# Properties predicted by machine learning for known or invented materials (not first-principles results)

| crystal | theory | remark | electron barrier [eV] |
|---|---|---|---|
| 1L PtS$_2$ contacted by VN (100) | ML-r2SCAN+rVV10 with HSE06 band edges | this method failed a lab check | 0.7 |